Neural-network predictions for known or invented materials (not simulated directly)

Within ML-DFT-HSE06, the (010) surface of TiSn2MoO8 (space group P2/c) (from the bulk band edges) is found to have a VBM depth below vacuum of 6.51 eV.

The (100) surface of KLiN2H4S2O6 (space group P21) (from the bulk band edges) was studied in ML-DFT-r2SCAN, where its VBM depth below vacuum equals 6.90 eV.

The (100) surface of MgGeO3 (space group Pnma) (from the bulk band edges) was studied in ML-DFT-HSE06, where its VBM depth below vacuum equals 8.82 eV.

Within ML-DFT-HSE06, the (0 0 1) facet of Pt2BaO3 (space group #141) (from the bulk band edges) is found to have a VBM depth below vacuum of 4.14 eV.

Within ML-DFT-r2SCAN, the (110) surface of Na2SrS2 (space group Ibam) (from the bulk band edges) is found to have a VBM depth below vacuum of 3.81 eV.

The (011) surface of Y6Lu4C7Se (space group Pna21) (from the bulk band edges) was studied in ML-DFT-HSE06, where its VBM depth below vacuum equals 3.30 eV.

Within ML-DFT-r2SCAN, the (0 0 1) facet of TiAgYO4 (space group #129) (from the bulk band edges) is found to have a VBM depth below vacuum of 5.74 eV.

Within ML-DFT-r2SCAN, the (0 1 0) facet of SnBeAsN (space group #9) (from the bulk band edges) is found to have a VBM depth below vacuum of 5.01 eV.

The (1 0 0) facet of WMgSiN4 (space group #82) (from the bulk band edges) was studied in ML-DFT-HSE06, where its VBM depth below vacuum equals 7.49 eV.

Within ML-DFT-r2SCAN, the (1 0 0) facet of TlCsO2 (space group #43) (from the bulk band edges) is found to have a VBM depth below vacuum of 4.74 eV.

Within ML-DFT-HSE06, the (11-23) facet of Mg2SiGeF2 (space group #161) (from the bulk band edges) is found to have a VBM depth below vacuum of 4.42 eV.

The (10-11) facet of B3SnO6 (space group #148) (from the bulk band edges) was studied in ML-DFT-r2SCAN, where its VBM depth below vacuum equals 7.16 eV.

The (1 0 0) facet of SmSr2SbO6 (space group #14) (from the bulk band edges) was studied in ML-DFT-HSE06 (remark: 4f levels left out), where its VBM depth below vacuum equals 6.84 eV.

Within ML-DFT-r2SCAN, the (0 1 0) facet of VHgAgS4 (space group #7) (from the bulk band edges) is found to have a VBM depth below vacuum of 6.22 eV.

Within ML-DFT-HSE06, the (010) surface of ZnVO3 (space group P21/m) (from the bulk band edges) is found to have a VBM depth below vacuum of 6.50 eV.

The (10-14) facet of PtMn2Sr3O9 (space group #166) (from the bulk band edges) was studied in ML-DFT-HSE06, where its VBM depth below vacuum equals 6.72 eV.

Within ML-DFT-r2SCAN, the (0 1 0) facet of magnesium selenite (space group #11) (from the bulk band edges) is found to have a VBM depth below vacuum of 6.97 eV.

Within ML-r²SCAN+rVV10, the (10-17) surface of MgGeBr4 (space group R-3m) (from the bulk band edges) is found to have a VBM depth below vacuum of 6.54 eV.

The (1 0 0) facet of Al2NiGeO6 (space group #33) (from the bulk band edges) was studied in ML-r²SCAN+U, where its VBM depth below vacuum equals 7.18 eV.

Within ML-DFT-r2SCAN, the (11-20) surface of EuB2O4 (space group R-3) (from the bulk band edges) is found to have a VBM depth below vacuum of 2.61 eV.

The (110) surface of NH4CoMgO4·H2O (space group Pmn21) (from the bulk band edges) was studied in ML-r²SCAN+U+rVV10, where its VBM depth below vacuum equals 5.75 eV.

Within ML-DFT-r2SCAN, the (10-10) facet of Nb2Mg4Te9 (space group #165) (from the bulk band edges) is found to have a VBM depth below vacuum of 5.09 eV.

Within ML-DFT-HSE06, the (0 0 1) facet of barium molybdate (space group #14) (from the bulk band edges) is found to have a VBM depth below vacuum of 8.16 eV.

Within ML-DFT-HSE06, the (1 3 0) facet of CuYSrSe2Te (space group #63) (from the bulk band edges) is found to have a VBM depth below vacuum of 4.47 eV.

The (2 0 -1) facet of UAg2Tl2S4 (space group #12) (from the bulk band edges) was studied in ML-DFT-HSE06, where its VBM depth below vacuum equals 4.95 eV.

Within ML-DFT-r2SCAN, the (110) surface of KSi (space group P-43n) (from the bulk band edges) is found to have a VBM depth below vacuum of 2.49 eV.

Within ML-r²SCAN+U, the (0 1 0) facet of InVTi2Ge2O12 (space group #4) (from the bulk band edges) is found to have a VBM depth below vacuum of 7.92 eV.

The (331) surface of Ca2CrTaO6 (space group Fm-3m) (from the bulk band edges) was studied in ML-DFT-HSE06, where its VBM depth below vacuum equals 5.96 eV.

The (0 0 1) facet of MnCoNaRbSe3 (space group #19) (from the bulk band edges) was studied in ML-r²SCAN+rVV10, where its VBM depth below vacuum equals 3.43 eV.

Within ML-DFT-HSE06, the (11-20) facet of Fe3Ti2As2 (space group #160) (from the bulk band edges) is found to have a VBM depth below vacuum of 4.44 eV.

Within ML-DFT-HSE06, the (0 1 0) facet of Cu3SiO4 (space group #66) (from the bulk band edges) is found to have a VBM depth below vacuum of 6.67 eV.

The (3 1 0) facet of AlLa3O6 (space group #36) (from the bulk band edges) was studied in ML-DFT-HSE06, where its VBM depth below vacuum equals 5.79 eV.